| crystal | space group | system | theory | remark | result |
|---|---|---|---|---|---|
| Hf2RhAg | R-3m | - | ML-r²SCAN | - | bulk modulus B 145 GPa |
| Sn (100)/1L-BiOI contact | - | - | ML-r2SCAN+rVV10 | - | unrelaxed interfacial cleavage energy 0.30 J/m2 |
| GaAs0.5Sb0.5/In0.8125Al0.1875As on InP(001) | - | - | ML-HSE06 with spin–orbit coupling | this method failed a lab check | conduction band offset Ec(In0.8125Al0.1875As) − Ec(GaAs0.5Sb0.5) -0.38 eV |
| rhombohedral O3TeY3 | No. 148 | - | ML-r²SCAN | - | effective hole mass 2.64 m₀ |
| (100)-oriented cubic Hg2Mg4O6S8SiSn6 surface | No. 216 | from the bulk band edges | ML-HSE | - | ionization energy 5.39 eV |
| monoclinic ordered Al0.5Ga0.5 | No. 11 | - | ML-r²SCAN | - | bulk modulus B 74 GPa |
| PdIn2Se4 | P21/c | - | ML-HSE | - | predicted band gap 1.45 eV |
| orthorhombic BiO16V4Y3 | No. 20 | - | ML-r²SCAN | - | ion-clamped dielectric constant 4.34 |
| Ge/In0.625Ga0.375As0.75P0.25 on Si0.4375Ge0.5625(001) | - | - | ML-HSE06 with spin–orbit coupling | this method failed a lab check | valence band offset Ev(Ge) − Ev(In0.625Ga0.375As0.75P0.25) 0.45 eV |
| rhombohedral C26ClIn26W | No. 160 | - | ML-r2SCAN+rVV10 | - | heat of formation 0.16 eV atom⁻¹ |
| tetragonal Ca2Cu42Fe7Ga3Rh9 | No. 99 | - | ML-r²SCAN | - | heat of formation -0.06 eV atom⁻¹ |
| tetragonal Al4C4Th | No. 87 | - | ML-r²SCAN | - | κL (avg., isotopically pure, 300 K, r2SCAN-BTE) 14.8 W/(m·K) |
| tetragonal Ca3Fe2O6 | No. 139 | O diffusing interstitially, ion charge: -2, path: the easiest | ML-r2SCAN on a learned potential's paths | - | migration energy ΔEm 1.07 eV |
| cubic IrMgTb4 | No. 216 | - | ML-r²SCAN | 4f levels left out | predicted band gap 0.00 eV |
| La4Rh3 | I-43d | - | ML-GGA-PBEsol | - | shear modulus G 16.7 GPa |
| amorphous Fe68B18Hf14 | - | - | ML-r²SCAN | a learned potential made the glass | E_form -0.03 eV atom⁻¹ |
| Nb2CS2/1L-BiOI contact | - | - | ML-r2SCAN+rVV10 | - | unrelaxed interfacial cleavage energy 0.26 J/m2 |
| trigonal BaS4Se3 | No. 143 | As on the S site (As_S) | ML-DD-RSH-CAM | further charges may be stable | ε(0/+) − Ev 0.62 eV |
| KMnP3O9 | P-6c2 | - | ML-HSE | - | predicted band gap 5.48 eV |
| orthorhombic CrMo5V6 | No. 71 | - | ML-r²SCAN | - | heat of formation -0.09 eV atom⁻¹ |
| film of SrS (100) on CaHBr (001) | - | - | ML-r2SCAN+rVV10 with HSE06 band edges | - | valence band offset Ev(SrS) − Ev(CaHBr) 2.15 eV |
| (121)-oriented monoclinic InO4P surface | No. 13 | - | an ML model of the study of adsorption in HSE06+D4 (starting from r2SCAN's structures) | - | ΔE_ads(OH) at the HSE06-D4 level 1.75 eV |
| rhombohedral Cs2GaLa3O22P4Sb2 | No. 148 | - | ML-r2SCAN+rVV10 | - | bulk modulus B 71 GPa |
| tetragonal AgMnSc2 | No. 123 | - | ML-r²SCAN | - | heat of formation -0.16 eV atom⁻¹ |